Estimated by a model fitted to DFT

{"formula": "tetragonal ZrS(001)/B2 PrHg(111)", "xc": "ML-estimated r²SCAN+rVV10", "work of separation [J/m²]": 1.07}
{"formula": "tetragonal Ba4Sb2O(001)/tetragonal Si3Ge(112) [diamond structure (110)]", "xc": "ML-estimated r²SCAN+rVV10", "work of separation [J/m²]": 1.01}
{"formula": "B32 LiGa(110)/monoclinic Nb2Se3(10-1)", "xc": "ML-estimated r²SCAN+rVV10", "work of separation [J/m²]": 0.77}
{"formula": "interface between Ca(111) and ZnTiO3(0001)", "xc": "ML-estimated r²SCAN+rVV10", "remark": "this method failed a lab check: a work of adhesion's change between two substrates", "work of separation [J/m²]": 2.2}
{"formula": "hexagonal MgB2(0001)/body-centered cubic Li(110)", "xc": "ML-estimated r²SCAN+rVV10", "work of separation [J/m²]": 3.83}
{"formula": "L12 TmIn3(111)/orthorhombic TiSi(001)", "xc": "ML-estimated r²SCAN+rVV10", "work of separation [J/m²]": 2.04}
{"formula": "cubic SrTl(100)/orthorhombic LaLuO3(100)", "xc": "ML-estimated r²SCAN+rVV10", "remark": "this method failed a lab check: work of separation", "work of separation [J/m²]": 1}
{"formula": "cubic LaH2(111)/body-centered cubic W(110)", "xc": "ML-estimated r²SCAN+rVV10", "work of separation [J/m²]": 2.52}
{"formula": "I4/mmm Pt2Si(100) on Cmcm ZrGe2(001)", "xc": "ML-estimated r²SCAN+rVV10", "work of separation [J/m²]": 2.54}
{"formula": "tetragonal TaAs(103)/orthorhombic RuB2(001)", "xc": "ML-estimated r²SCAN+rVV10", "work of separation [J/m²]": 2.72}
{"formula": "cubic BeSe(110)/tetragonal Ba2OTe(001)", "xc": "ML-estimated r²SCAN+rVV10", "work of separation [J/m²]": 0.32}
{"formula": "rock-salt NiO(100)/tetragonal GeO2(101)", "xc": "ML-estimated r²SCAN+rVV10", "work of separation [J/m²]": 0.78}
{"formula": "hexagonal YGa2(10-11)/face-centered cubic Al(110)", "xc": "ML-estimated r²SCAN+rVV10", "work of separation [J/m²]": 1.87}
{"formula": "hexagonal MoP(0001)/fcc Cu(111)", "xc": "ML-estimated r²SCAN+rVV10", "work of separation [J/m²]": 4.04}
{"formula": "bct In(110)/half-Heusler ThNiSn(110)", "xc": "ML-estimated r²SCAN+rVV10", "remark": "this method failed a lab check: work of separation", "work of separation [J/m²]": 1.71}
{"formula": "cubic Ba3SnO(100)/tetragonal CdSiAs2(101)", "xc": "ML-estimated r²SCAN+rVV10", "remark": "this method failed a lab check: work of separation", "work of separation [J/m²]": 1.28}
{"formula": "I-4 ZnIn2Te4(100) on Fm-3m CaO(100)", "xc": "ML-estimated r²SCAN+rVV10", "work of separation [J/m²]": 0.27}
{"formula": "face-centered cubic Pb(111)/trigonal SrMg2Sb2(10-11)", "xc": "ML-estimated r²SCAN+rVV10", "remark": "this method failed a lab check: work of separation", "work of separation [J/m²]": 0.61}
{"formula": "P63/mmc Be(0001) on I4/mcm Mo5Ge3(110)", "xc": "ML-estimated r²SCAN+rVV10", "work of separation [J/m²]": 3.8}
{"formula": "hexagonal HfB2(0001)/tetragonal Zr3Te(110)", "xc": "ML-estimated r²SCAN+rVV10", "work of separation [J/m²]": 7.16}
{"formula": "face-centered cubic Al(100)/cubic YbHg(110)", "xc": "ML-estimated r²SCAN+rVV10", "work of separation [J/m²]": 1.99}
{"formula": "NaCl-type PaN(111)/orthorhombic CaTi2O4(010)", "xc": "ML-estimated r²SCAN+rVV10", "work of separation [J/m²]": 3.18}
{"formula": "Pnma PdSi(101) on I-42d AgAlS2(110)", "xc": "ML-estimated r²SCAN+rVV10", "remark": "this method failed a lab check: work of separation", "work of separation [J/m²]": 1.05}
{"formula": "cubic YB12(110)/orthorhombic GeSe(001)", "xc": "ML-estimated r²SCAN+rVV10", "remark": "this method failed a lab check: work of separation", "work of separation [J/m²]": 1.2}
{"formula": "interface between Pt3Sn(111) and LaInO3(100)", "xc": "ML-estimated r²SCAN+rVV10", "remark": "this method failed a lab check: a work of adhesion's change between two substrates", "work of separation [J/m²]": 1.43}
{"formula": "hexagonal Zr(0001)/tetragonal NbP(001)", "xc": "ML-estimated r²SCAN+rVV10", "work of separation [J/m²]": 4.3}
{"formula": "cubic AcH2(111)/cubic La(100)", "xc": "ML-estimated r²SCAN+rVV10", "work of separation [J/m²]": 1.48}
{"formula": "Pm-3m LaZn(110) on Fd-3m HfMo2(111)", "xc": "ML-estimated r²SCAN+rVV10", "work of separation [J/m²]": 3.47}
{"formula": "cubic RbH(110)/trigonal SiO2(10-11)", "xc": "ML-estimated r²SCAN+rVV10", "work of separation [J/m²]": 1.84}
{"formula": "α-Ti3AlC2(0001)/face-centered cubic Rh(111)", "xc": "ML-estimated r²SCAN+rVV10", "work of separation [J/m²]": 5.91}
{"formula": "B2 NdCd(100)/hexagonal close-packed Os(0001)", "xc": "ML-estimated r²SCAN+rVV10", "work of separation [J/m²]": 3.65}
{"formula": "pyrite-type PtAs2(110)/orthorhombic BaZnF4(010)", "xc": "ML-estimated r²SCAN+rVV10", "work of separation [J/m²]": 0.46}